Surrogate-model predictions

monoclinic ZrO2, 1NN complex of substitutional Re on the Zr site with Ba occupying one Zr site by surrogate HSE06 (remark: shallow levels aren't counted) → E(0/-1) − E_VBM 3.21 eV
cubic BN, nearest-neighbour pair of I at a site normally held by N and interstitial Ni by estimated HSE06 (remark: shallow levels aren't counted) → ε(+3/+2) − E_V 1.41 eV
2H-MoS2 (P63/mmc), V_Mo-O_i pair by ML-HSE06 → binding energy (Fermi level at the conduction band's bottom) 0.74 eV
beta-Si3N4, Sn on the Si sublattice with a single Ge atom replacing Si as its nearest neighbour by surrogate HSE06 → binding energy of the 0 complex -0.09 eV
rhombohedral LaAlO3, Si on interstitial sites with charge +4 by ML-predicted r2SCAN → rate-limiting migration barrier 2.19 eV
HfZrO4 (Pc), Br on O's site next to W on Hf's site, an ordered alloy by ML-predicted HSE06 → binding energy when E_F lies at the conduction band's bottom 1.19 eV
wurtzite AlN (P63mc), complex of B occupying one Al site and interstitial Li at nearest-neighbour separation by estimated HSE06 (remark: shallow levels aren't counted) → transition level for +2/+1 relative to the VBM 0.05 eV
low quartz (SiO2), Zn_Si-F_i complex by estimated HSE06 (remark: shallow levels aren't counted) → (-2/-3) level measured from the valence band maximum 4.24 eV
tetragonal SrTiO3, fluorine atom occupying an oxygen site next to germanium at a strontium site by ML-predicted HSE06 → pair binding energy (F_O(+1) + Ge_Sr(-2) → F_O–Ge_Sr(-1)) 0.17 eV
theta-Al2O3 (C2/m), Mg_Al-Mg_Al complex by ML-predicted HSE06 (remark: shallow levels aren't counted) → transition level below conduction band (0/-1) 5.83 eV
zircon, ZrSiO4, complex of substitutional Al on the Zr sublattice and an extra, interstitial Co atom by ML-HSE06 (remark: shallow levels aren't counted) → ε(+1/0) referenced to the valence band edge 3.6 eV
Ge-I, nearest-neighbor pair of an O interstitial and F replacing a Ge atom by surrogate HSE06 → charge-neutral pair binding energy 1.14 eV
zinc-blende CdTe, interstitial Se atoms in charge state -2 by estimated HSE06 → energy barrier for diffusion (excluding formation) 1.1 eV
o-HfO2 (Pca21), complex of W on the Hf site and W in place of one Hf atom by ML-predicted HSE06 → neutral binding energy 0.23 eV
2H-WSe2 (P63/mmc), Cl_Se-Be_i pair by estimated HSE06 (remark: shallow levels aren't counted) → E_C − ε(+1/0) 0.25 eV
CoSi2 (Fm-3m), Cr migration by the vacancy mechanism, fluorite-type, on Si's site, paired with a vacancy of Si by surrogate r2SCAN → migration enthalpy 1.85 eV
sinoite (Si2N2O), Cd_Si-S_N pair by ML-HSE06 → defect-pair binding energy for Cd_Si(-1) + S_N(+1) → Cd_Si–S_N(0) 1.62 eV
cubic Y2O3 (Ia-3), one W atom in place of a host Y atom with the Al_Y substitutional defect as its nearest neighbour by ML-predicted HSE06 → binding energy (positive if they attract) (Al_Y(0) + W_Y(-1) → Al_Y–W_Y(-1)) 0.56 eV
4H-SiC (P63mc), single S atom replacing C in the first coordination shell of the As-on-Si substitution by ML-predicted HSE06 → binding energy (positive if they attract) (between neutral defects) 1.05 eV
Ga2O3, Ge interstitial [0], β-phase by ML-r2SCAN → rate-limiting migration barrier 0.53 eV
quartz-type GeO2, F_O-Sc_Ge pair by surrogate HSE06 → binding energy of the +1 complex 1.14 eV
In0.5Ga0.5As, with In and Ga in alternate (001) planes (the real alloy is mostly random), Be_In-Sc_In complex by ML-HSE06 → fixed-charge binding energy (q = -1) -0.02 eV
wurtzite ZnO (P63mc), Y at a site normally held by Zn in the first coordination shell of the K interstitial by ML-predicted HSE06 → equilibrium binding energy at mid-gap -0.45 eV
Sc2O3 (Ia-3), -4 state of Ni_Sc bound to a nearest-neighbour Sc vacancy, bixbyite by ML-predicted r2SCAN → hopping barrier for long-range diffusion 2.2 eV